non-crystalline W$_{0.63}$Sn$_{0.13}$Mg$_{0.13}$Ta$_{0.11}$O$_x$
functional: ML-r2SCAN+rVV10
remark: a learned potential made the glass
cation coordination number (mean): 5.21